Estimates, from a fitted model

Each compound, then its ML-estimated band gap [electron volts]
GaAl(BO$_3$)$_2$ = 6.83
GdYO$_3$ = 5.80
Rb$_3$Ta$_2$Te$_{11}$F = 0.87
As$_{1.95}$In$_{0.05}$S$_3$ = 2.37
Ca$_{0.7}$Eu$_{0.3}$I$_2$ = 3.63
PbBi$_{0.5}$Sb$_{1.5}$Te$_4$ = 0.22
Tl$_3$As$_2$Cl$_9$ = 2.95
CaZrO$_{0.49}$S$_{2.51}$ = 2.41
Fe$_3$Sb$_2$Br$_{3.84}$Cl$_{0.16}$O$_4$ = 2.34
Al3In3Hg15GeTe26 = 0.74
Li2In2SnTe6 [Cc] = 1.10
In$_{0.6}$Ga$_{0.4}$P [F-43m] = 1.83
Er$_2$CsK$_3$Te$_5$ = 1.93
TlSiTa$_{0.9}$P$_{0.1}$S$_5$ = 1.96
NaTa2PO10 = 4.14
ZrAl$_3$C$_{14}$S$_2$Cl$_{16}$ = 3.23